Estimated by a model fitted to DFT

Within ML-HSE06, a single Zn atom replacing Mg as a nearest neighbour of the P_Mg substitutional defect in rock-salt MgO (remark: shallow levels aren't counted) is found to have a thermodynamic +1/-1 level above the valence band of 5.17 eV. Within ML-HSE06, the 1NN complex of Li on the Hf sublattice with the Mg_Hf substitutional defect in monoclinic HfO2 is found to have an energy lowering upon pairing, Li_Hf(-3) + Mg_Hf(-2) → Li_Hf–Mg_Hf(-5) of -1.08 eV. Within estimated r2SCAN, mobile interstitial Sb, q = +3 in ZnTe in F-43m (zinc-blende) is found to have a diffusion barrier of 1.11 eV. The B_C-N_i pair in 4H-SiC was studied in ML-estimated HSE06 (remark: shallow levels aren't counted), where its depth of the +3/+2 level below the CBM equals 2.98 eV. B on Ga's site next to Te on N's site in hexagonal GaN was studied in ML-predicted HSE06, where its energy gain upon B_Ga(0) + Te_N(+1) → B_Ga–Te_N(+1) equals 1.21 eV. A Mn atom occupying an In site paired with interstitial Cr in bixbyite In2O3 in Ia-3 was studied in ML-HSE06 (remark: shallow levels aren't counted), where its energy of the +4/+3 transition above the valence band top equals 0.51 eV. Within surrogate HSE06, the first-neighbour pair formed by substitutional Sc on the Ga site and a single C atom replacing Ga in zinc-blende GaAs in F-43m is found to have a stabilization energy of the pair in C_Ga(-1) + Sc_Ga(0) → C_Ga–Sc_Ga(-1) of 0.3 eV. Within ML-HSE06, P occupying one B site paired with C at a site normally held by B at nearest-neighbour distance in bulk hexagonal BN is found to have a binding energy (positive if they attract) (C_B(+1) + P_B(+2) → C_B–P_B(+3)) of -2.14 eV. Mn on Al's site next to Si on N's site in wurtzite AlN was studied in ML-predicted HSE06 (remark: shallow levels aren't counted), where its energy of the +1/0 transition above the valence band top equals 2.12 eV. Within surrogate HSE06, the nearest-neighbour configuration of a single As atom replacing Si and Pd occupying one Si site in diamond cubic Si (remark: shallow levels aren't counted) is found to have a 0/-1 thermodynamic level (from VBM) of 1.02 eV. Within estimated HSE06, substitutional Zn on the Al sublattice paired with a Cr interstitial in α-Al2O3 is found to have a binding energy of the complex formed via Zn_Al(-1) + Cr_i(+1) → Zn_Al–Cr_i(0) of 0.78 eV. Within ML-estimated r2SCAN, the 0 state of Si atom at an interstitial site in Ga2O3 in C2/m (β-phase) is found to have a kinetic barrier to long-range diffusion of 0.59 eV.